Values estimated by a neural network (not simulated directly)

| Formula | Method | Result |
|---|---|---|
| InGaN (In content 18.75%)/AlGaN (Al content 62.5%) interface (substrate: AlN(0001)) | ML-HSE06+SOC | estimated bandgap of In0.1875Ga0.8125N 2.36 eV |
| InAlAs (In content 12.5%)/CdSSe (Se content 43.75%) interface (substrate: GaAs(001)) | ML-HSE06+SOC | estimated bandgap of In0.125Al0.875As 1.89 eV |
| In0.1875Al0.75Ga0.0625As/AlGaAs (Al content 62.5%) interface (substrate: InP(001)) | ML-HSE06+SOC | estimated bandgap of In0.1875Al0.75Ga0.0625As 1.72 eV |
| In0.0625Al0.25Ga0.6875N/ZnO interface (substrate: GaN(0001)) | ML-HSE06+SOC | estimated bandgap of In0.0625Al0.25Ga0.6875N 3.34 eV |
| In0.1875Ga0.8125As0.9375Sb0.0625/In0.9375Ga0.0625As0.375P0.625 on In0.75Ga0.25As(110) | ML-HSE06+SOC | estimated bandgap of In0.1875Ga0.8125As0.9375Sb0.0625 0.327 eV |
| AlPSb (Sb content 43.75%)/Al0.875Ga0.125As0.375Sb0.625 interface (substrate: GaAs(001)) | ML-HSE06+SOC | estimated bandgap of AlP0.5625Sb0.4375 1.27 eV |
| In0.8125Al0.1875Sb/In0.75Al0.25As0.125Sb0.875 on InSb(110) | ML-HSE06+SOC | estimated bandgap of In0.8125Al0.1875Sb 0.277 eV |
| In0.4375Al0.5625As/In0.3125Al0.6875As0.9375P0.0625 on GaAs(001) | ML-HSE06+SOC | estimated bandgap of In0.4375Al0.5625As 1.64 eV |
| MgSe/Hg0.375Mg0.625S0.4375Te0.5625 interface (substrate: MgSe0.5625Te0.4375(001)) | ML-HSE06+SOC | estimated bandgap of MgSe 3.17 eV |
| GaAs/AlGaSb (Al content 18.75%) interface (substrate: AlAs0.8125P0.1875(001)) | ML-HSE06+SOC | estimated bandgap of GaAs 1.29 eV |
| InAs/AlGaSb (Al content 93.75%) interface (substrate: InP(001)) | ML-HSE06+SOC | estimated bandgap of InAs 0.325 eV |
| InGaAs (In content 81.25%)/AlAsP (P content 43.75%) interface (substrate: Al0.1875Ga0.8125As(001)) | ML-HSE06+SOC | estimated bandgap of In0.8125Ga0.1875As 0.438 eV |
| AlGaP (Al content 18.75%)/GaAsSb (Sb content 25%) interface (substrate: GaP(001)) | ML-HSE06+SOC | estimated bandgap of Al0.1875Ga0.8125P 2.21 eV |
| AlN/InAlN (In content 18.75%) interface (substrate: GaN(10−10)) | ML-HSE06+SOC | estimated bandgap of AlN 4.86 eV |
| InGaP (In content 31.25%)/AlGaSb (Al content 6.25%) interface (substrate: GaAs(001)) | ML-HSE06+SOC | estimated bandgap of In0.3125Ga0.6875P 1.94 eV |
| CdSSe (Se content 56.25%)/InAlAs (In content 87.5%) interface (substrate: InAs(001)) | ML-HSE06+SOC | estimated bandgap of CdS0.4375Se0.5625 1.56 eV |
| InAs/AlGaP (Al content 56.25%) interface (substrate: GaAs(001)) | ML-HSE06+SOC | estimated bandgap of InAs 0.342 eV |
| In0.3125Ga0.6875As0.25Sb0.75/AlGaSb (Al content 43.75%) interface (substrate: InP0.75Sb0.25(001)) | ML-HSE06+SOC | estimated bandgap of In0.3125Ga0.6875As0.25Sb0.75 0.328 eV |
| ZnMgS (Zn content 18.75%)/Hg0.25Cd0.125Mg0.625S interface (substrate: GaAs(110)) | ML-HSE06+SOC | estimated bandgap of Zn0.1875Mg0.8125S 4.08 eV |
| HgCdTe (Hg content 50%)/ZnMgTe (Zn content 31.25%) interface (substrate: In0.75Ga0.25Sb(001)) | ML-HSE06+SOC | estimated bandgap of Hg0.5Cd0.5Te 0.363 eV |
| In0.0625Ga0.9375As0.8125Sb0.1875/Si interface (substrate: Ge(110)) | ML-HSE06+SOC | estimated bandgap of In0.0625Ga0.9375As0.8125Sb0.1875 0.88 eV |
| ZnCdSe (Zn content 68.75%)/Zn0.5625Cd0.4375Se0.75Te0.25 interface (substrate: Zn0.875Cd0.125Se(001)) | ML-HSE06+SOC | estimated bandgap of Zn0.6875Cd0.3125Se 1.89 eV |
| InAs/In0.25Al0.6875Ga0.0625As interface (substrate: GaAs(001)) | ML-HSE06+SOC | estimated bandgap of InAs 0.345 eV |
| In0.1875Al0.8125As/In0.5Ga0.5As0.875P0.125 on InP(001) | ML-HSE06+SOC | estimated bandgap of In0.1875Al0.8125As 1.75 eV |
| Si0.3125Ge0.6875/Si0.5Ge0.5 on In0.75Al0.25P(110) | ML-HSE06+SOC | estimated bandgap of Si0.3125Ge0.6875 0.519 eV |
| SiGe (Ge content 9.375%)/Si interface (substrate: Si(001)) | ML-HSE06+SOC | estimated bandgap of Si0.90625Ge0.09375 1.06 eV |
| Ge/Al0.875Ga0.125As0.875P0.0625Sb0.0625 interface (substrate: GaAs(110)) | ML-HSE06+SOC | estimated bandgap of Ge 0.71 eV |
| In0.375Ga0.625As0.8125Sb0.1875/InAlAs (In content 31.25%) interface (substrate: Al0.5Ga0.5As(110)) | ML-HSE06+SOC | estimated bandgap of In0.375Ga0.625As0.8125Sb0.1875 0.55 eV |
| MgSTe (Te content 18.75%)/AlAsSb (Sb content 75%) interface (substrate: InAs0.9375Sb0.0625(001)) | ML-HSE06+SOC | estimated bandgap of MgS0.8125Te0.1875 2.65 eV |
| AlAsSb (Sb content 68.75%)/InAlAs (In content 75%) interface (substrate: In0.5Al0.5As(110)) | ML-HSE06+SOC | estimated bandgap of AlAs0.3125Sb0.6875 1.13 eV |
| InSb/AlAsSb (Sb content 87.5%) interface (substrate: GaAs(001)) | ML-HSE06+SOC | estimated bandgap of InSb 0.083 eV |
| GaSb/Cd0.375Mg0.625S0.75Se0.125Te0.125 interface (substrate: InP0.9375Sb0.0625(110)) | ML-HSE06+SOC | estimated bandgap of GaSb 0.58 eV |